Learned estimates of DFT results for real and hypothetical materials (not simulated directly)

Crystal & Space group & System & Functional & Result \\
\hline
rhombohedral Al1 F3 & R-3c & at 300 K & ML-r²SCAN & tunnelling percent of conductivity 3 \\
monoclinic Ru12 Zr1 & C2 & - & ML-r²SCAN & universal anisotropy index 0.11 \\
tetragonal Ag2 La6 Pd1 & P4$_2$/m & - & ML-r²SCAN & interband ε2 (5 eV) 4.9 \\
monoclinic Al6 B3 Ge3 Ru13 Zr3 & Cc & - & ML-r²SCAN & colour CIELAB (L*) 75 \\